{"compound": "LaTa4O12", "space_group": "Im-3m", "method": "ML-DFT (r2SCAN)", "plasma energy [eV]": 1.74}
{"compound": "In0.3125Ga0.6875As0.8125Sb0.1875/In0.5625Al0.3125Ga0.125P on a (110) In0.425Ga0.575As substrate", "method": "ML-HSE06 + SOC", "remark": "this method failed a lab check", "VBO (In0.3125Ga0.6875As0.8125Sb0.1875 relative to In0.5625Al0.3125Ga0.125P) [eV]": 0.77}
{"compound": "Mg10Te3As3Se4", "space_group": "P1", "system": "(010) surface", "method": "ML-DFT (r2SCAN)", "specific surface energy [J/m²]": 0.41}
{"compound": "amorphous H17B38W19N26 at 2.721 g/cm³", "method": "ML-r2SCAN+rVV10", "remark": "a learned potential made the glass", "formation energy E_f [eV per atom]": -0.31}
{"compound": "In24.7B10.3Zn6.2O58.8 glass", "method": "ML-r2SCAN+rVV10", "remark": "a learned potential made the glass", "formation energy E_f [eV per atom]": -1.96}
{"compound": "CAsOF7", "space_group": "P1", "system": "F–O exchange defect, charge: 0", "method": "ML-DFT (r2SCAN)", "formation energy of a pair of neighbouring anti-site defects [eV]": 0.71}
{"compound": "a-Al0.8La0.2O1.5/Si3Ge gate stack", "method": "ML-r2SCAN with hybrid band edges", "remark": "a learned potential made the glass; this method failed a lab check", "conduction band offset (Al0.8La0.2O1.5 relative to Si3Ge) [eV]": 2.09}
{"compound": "rhenium (Re)", "space_group": "P63/mmc", "system": "Al in dilute solid solution", "method": "ML-DFT (r2SCAN)", "solution energy referenced to the solute's elemental chemical potential [eV]": -0.18}
{"compound": "Cu3Ge (100) on a cubic ZnS (110) substrate", "method": "ML-r2SCAN+rVV10", "remark": "this method failed a lab check", "interface separation energy [J/m²]": 0.77}
{"compound": "β-AlGaO3/β-Lu2O3 on β-Ga2O3(001)", "method": "an ML model of a dielectric-dependent hybrid + SOC", "remark": "this method failed a lab check", "VBO (β-AlGaO3 relative to β-Lu2O3) [eV]": -0.70}
{"compound": "LaGaO3 (001) on a Hf (0001) substrate, coincidence cell 3", "method": "ML-r2SCAN+rVV10", "remark": "this method failed a lab check", "interface separation energy [J/m²]": 3.36}
{"compound": "Hf2CaSrBaO7", "space_group": "Pc", "method": "ML-B3LYP", "formation enthalpy [eV per atom]": -3.50}
{"compound": "PtAuNi", "space_group": "Imma", "method": "ML-DFT (r2SCAN)", "B_0 [GPa]": 195}
{"compound": "Sn (100)/Ti2N (111)", "method": "ML-r2SCAN+rVV10", "remark": "this method failed a lab check", "work of interfacial separation per unit area [J/m²]": 1.90}
{"compound": "V6Zr4C9", "space_group": "C2/m", "method": "ML-DFT (r2SCAN)", "predicted band gap E_g [eV]": 0.00}
{"compound": "AsV2O7", "space_group": "P1", "method": "ML-DFT (r2SCAN)", "B_0 [GPa]": 82}
{"compound": "a-Al0.9Ho0.1O1.29N0.14/ML WS2 gate stack", "method": "ML-r2SCAN with hybrid band edges", "remark": "a learned potential made the glass; this method failed a lab check; 4f levels left out", "conduction band offset (Al0.9Ho0.1O1.29N0.14 relative to WS2) [eV]": 1.93}
{"compound": "CsKPtSe2", "space_group": "Imm2", "method": "ML-G0W0 with spin-orbit coupling", "predicted band gap E_g [eV]": 2.30}
{"compound": "Au3In/AlP (110) contact", "method": "ML-DFT (r2SCAN)", "γ_int [J/m²]": 0.63}
{"compound": "TcGdSr2O6", "space_group": "Fm-3m", "method": "ML-DFT (r2SCAN)", "shear modulus μ [GPa]": 60}
{"compound": "Cs2SiTe3", "space_group": "C2/m", "method": "ML-r2SCAN+rVV10", "shear modulus μ [GPa]": 4.64}
{"compound": "YGaO3", "space_group": "R-3", "method": "ML-DFT (r2SCAN)", "electronic part of the relative permittivity (ε_el)": 4.00}
{"compound": "Dy2SrO2N(01-13)", "space_group": "P-3m1", "method": "ML-r2SCAN+rVV10", "workfunction [eV]": 2.89}
{"compound": "Sr3Sn3As4O19", "space_group": "P63", "method": "ML-DFT (r2SCAN)", "shear modulus μ [GPa]": 37.9}